| compound | symmetry | theory | ρ [g/cm^3] |
|---|---|---|---|
| Ba1 O6 Os1 Rb2 | R3̄ | ML-DFT-r2SCAN | 5.71 |